Machine-learning estimates for possibly hypothetical materials (not first-principles results)

RuZr7Ni8O24 (P-1, #2), (1-10) slab
functional: ML-DFT-r2SCAN
surface energy: 1.42 J m⁻²

Al2Ti2NbSc (Amm2, #38), (302) slab
functional: ML-DFT-r2SCAN
surface energy: 1.91 J m⁻²

HfZr2B2 (C2/m), (100) surface
functional: ML-DFT-r2SCAN
surface energy: 2.08 J m⁻²

Hg3V6Hf2O20 (Cmce, #64), (130) slab
functional: ML-DFT-r2SCAN
surface energy: 0.55 J m⁻²